Approximate values: calculated results with some random noise added.

Density functional theory with approximate r²SCAN+rVV10 with HSE06 band edges puts the valence offset (film less substrate) for SnO(001) on CdO(100) at 1.34 eV.
Approximate HSE06 predicts the binding energy (positive if they attract) (between neutral defects) for an arsenic substitutional complexed with an arsenic substitutional (As(Si)–As(Si)) in diamond cubic Si to be 0.17 eV.
For an interstitial hydrogen atom complexed with a germanium substitutional on yttrium (H(i)–Ge(Y)) in cubic O3Y2 (Ia-3), the metastable transition level below conduction band (-2/-3) at the approximate HSE06 level of theory is -0.4 eV.
If you need the shift of the electron barrier for a-Hf0.50Si0.50/Si (contact sample 2, dopant: P_Si, plane 5, site 1, NN: 4 Si), approximate r²SCAN (VASP, unrelaxed, k points: 4, spin orbit: False) gives -0.39 eV.
In the case of vacancy-mediated platinum diffusion on the silver sublattice in fcc Ag (Fm-3m), the activation energy of diffusion from approximate r2SCAN is 1.6 eV.
Applied to vacancy-mediated arsenic diffusion on the germanium sublattice in diamond-cubic Ge (Fd-3m, doubly negative, unpaired electrons: 1) (remark: At the lowest form or the saddle a carrier is only weakly bound, and spreads over much of the supercell; The program warned of excitonic_instability at the lowest form or on the highest hop, so an electronic state may not be the lowest), approximate HSE06 gives the top of the highest hop in which the guest moves as about 0.76 eV.
Entry for Sn(100) on Y2Si2O7(111) (thortveitite structure): approximate r²SCAN+rVV10 with HSE06 band edges electron barrier = 2.9 eV.
The approximate r²SCAN+rVV10 with HSE06 band edges functional places the electron barrier from the lower sheet into the upper for a vertical HfSeS/MoTeSe heterostructure of monolayers at 0.31 eV.
At the approximate r2SCAN level, the activation energy of diffusion for vacancy-mediated silver diffusion on the iridium sublattice in fcc Ir (Fm-3m) is about 4.19 eV.
Note on a Σ5(210) copper grain boundary (2-fold cell) with sulfur segregated to interstitial site 3 and carbon to the compressed substitutional site: segregation energy per defect with approximate r2SCAN is about -0.6 eV.
Approximate r2SCAN puts the unrelaxed work of separation for amorphous ZrO2 with a largely disordered IrZr metal gate, with 4.5 interfacial O atoms per nm² (remark: a learned potential made the glass) at about 4.52 J/m².
Approximate r²SCAN with HSE06 band edges predicts the electron barrier for Pt2Si on a c-BN(001) substrate (remark: this method failed its lab check) to be 3.58 eV.
Note on the interface of In0.1875Ga0.8125N with In0.125Al0.25Ga0.625N (substrate: GaN(0001)): electron barrier from the first layer into the second with approximate HSE06+SOC is about 0.2 eV.
